Provenance: each value below was estimated by a machine-learned model emulating the named method, and none was calculated or measured. Some random noise has been added.

If ML-predicted HSE06 hybrid DFT is used for Ba on Ga's site next to interstitial Pt in wurtzite GaN (P63mc), the resulting binding energy E_b (neutral defects, energy released on pairing) is 2.59 eV.
As for substitutional Mo neighboring substitutional Ni in diamond cubic Si (Fd-3m), the E_bind for neutral pair from neutral constituents (positive if bound) with ML-predicted HSE06 hybrid DFT comes out at about 1.1 eV.
For the Zn_Ge substitutional defect at the plane of contact between Tl (hcp) and Ge (110) (remark: an idealized interface), ML-predicted r2SCAN meta-GGA gives the best-site segregation energy (interface minus semiconductor interior) as -0.71 eV.
We consider an interstitial sulfur atom sitting between the TaGe2 film and the Si (110) surface (remark: an idealized interface), for which the ML-predicted r2SCAN meta-GGA interface segregation energy is about -2.00 eV.
Turning to a S–Ag defect pair (S_Se–Ag_W) in 2H-tungsten(IV) selenide, the ML-predicted HSE06 hybrid DFT binding energy (isolated defects minus complex) for neutral defects amounts to about 0.03 eV.
As for an extra tungsten atom between lattice sites at the plane of contact between Mo and Ge (100) (remark: an idealized interface), the segregation energy (best interface site versus semiconductor bulk, negative values favour pile-up) with ML-predicted r2SCAN meta-GGA comes out at about -2.33 eV.
[ML-predicted HSE06 hybrid DFT] The pairing energy (neutral pair from neutral constituents, positive if bound) for the Sc_Si–Cu_i center in Si-I is about 2.9 eV.
In this work, the E<sub>bind</sub> (neutral defects, positive = bound) for a complex of a Na interstitial defect and substitutional Ni on the Si site in zinc-blende Si<sub>0.5</sub>Ge<sub>0.5</sub> (long-range-ordered alloy) at the ML-predicted HSE06 hybrid DFT level is 1.6 eV.
System: the (Hf(Ge) + Sn(Ge)) complex in Ge; functional: ML-predicted HSE06 hybrid DFT; pairing energy (isolated defects minus complex) for neutral pair from neutral constituents: about 0.3 eV.
Property: interface segregation energy (lowest-energy interface site minus semiconductor bulk site); system: Sn on Si (111) with interstitial niobium at the interface (remark: an idealized interface); ML-predicted r2SCAN meta-GGA value: -1.5 eV.
